Properties predicted by machine learning for possibly hypothetical materials:

film of titanium nitride (001) on gallium nitride (11−20) / ML-r2SCAN+rVV10 (remark: this method failed a lab check) / ideal work of separation 1.28 J m⁻²
film of CuZn (110) on rhenium trioxide (110) / ML-r2SCAN+rVV10 (remark: this method failed a lab check) / ideal work of separation 0.83 J m⁻²
film of aluminum (001) on baddeleyite-type zirconia (001) / ML-r2SCAN+rVV10 (remark: this method failed a lab check) / ideal work of separation 1.29 J m⁻²
film of indium (101) on corundum-type alumina (0001) / ML-r2SCAN+rVV10 (remark: this method failed a lab check) / ideal work of separation 0.74 J m⁻²
film of titanium nitride (001) on polar orthorhombic hafnia-type zirconia (110) / ML-r2SCAN+rVV10 (remark: this method failed a lab check) / ideal work of separation 1.50 J m⁻²
film of antimony (0001) on vanadium carbide (001) / ML-r2SCAN+rVV10 (remark: this method failed a lab check) / ideal work of separation 0.61 J m⁻²
Cu(001) on Mo2C(111) (ζ-Fe2N structure) / ML-r2SCAN+rVV10 (remark: this method failed a lab check) / ideal work of separation 3.22 J m⁻²
CuAu(101) on Pt-ended PtCoO2(0001) (delafossite structure) / ML-r2SCAN+rVV10 (remark: this method failed a lab check) / ideal work of separation 4.29 J m⁻²
film of CuPd (110) on Al-ended lithium aluminate (101) / ML-r2SCAN+rVV10 (remark: this method failed a lab check) / ideal work of separation 1.41 J m⁻²
CuPd(110) on IrSi(010) (MnP structure) / ML-r2SCAN+rVV10 (remark: this method failed a lab check) / ideal work of separation 3.73 J m⁻²
film of barium (110) on Ca-ended calcium zirconate (010) / ML-r2SCAN+rVV10 (remark: this method failed a lab check) / ideal work of separation 0.84 J m⁻²
film of palladium (001) on nickel germanide (011) / ML-r2SCAN+rVV10 (remark: this method failed a lab check) / ideal work of separation 3.39 J m⁻²
film of Pt3Sn (111) on sodium chloride (110) / ML-r2SCAN+rVV10 (remark: this method failed a lab check) / ideal work of separation 0.53 J m⁻²
film of titanium nitride (001) on magnesium gallate (001) / ML-r2SCAN+rVV10 (remark: this method failed a lab check) / ideal work of separation 1.25 J m⁻²
film of tin (100) on lithium tantalate (11−20) / ML-r2SCAN+rVV10 (remark: this method failed a lab check) / ideal work of separation 0.52 J m⁻²
film of platinum (111) on tungsten carbide-type tantalum nitride (10−10) / ML-r2SCAN+rVV10 (remark: this method failed a lab check) / ideal work of separation 2.46 J m⁻²